Machine-learning estimates, not calculations

Within ML-estimated HSE06, the As_Be-Mg_Be complex in wurtzite BeO (remark: shallow levels aren't counted) is found to have a E_C − ε(+3/+2) of 7.23 eV.
Within ML-estimated HSE06, one F atom in an interstitial position adjacent to As at a site normally held by C in 4H-SiC (remark: shallow levels aren't counted) is found to have a thermodynamic +2/0 level above the valence band of 0.44 eV.
The V_S defect immediately neighbouring Li on the Mo sublattice in bulk 2H-MoS2 was studied in estimated HSE06, where its binding energy (positive if they attract) (Li_Mo(-1) + v_S(0) → Li_Mo–v_S(-1)) equals 1.55 eV.
Within ML-estimated r2SCAN, interstitial Mn atoms in charge state 0 in CdTe [F-43m] (zinc-blende) is found to have a migration enthalpy of 0.57 eV.